Estimated by a model fitted to DFT

Interstitial K adjacent to a single Ta atom replacing Al in theta-Al2O3 was studied in surrogate HSE06, where its binding energy of the complex formed via Ta_Al(+1) + K_i(+1) → Ta_Al–K_i(+2) equals -0.3 eV.